ML-r²SCAN+rVV10 predicts that amorphous Hf96B4 oxide (remark: a learned potential made the glass) has a density of 9.32 g/cc.